# Properties predicted by machine learning for materials that may not exist

Compound; Space group; Method; Bulk modulus [GPa]
HfCu₂SeS₂; C2/m, monoclinic; ML-r2SCAN; 55
Sn₃Ba₆K₁₂Sb₄As₈; C2/c, monoclinic; ML-r2SCAN+rVV10; 24.0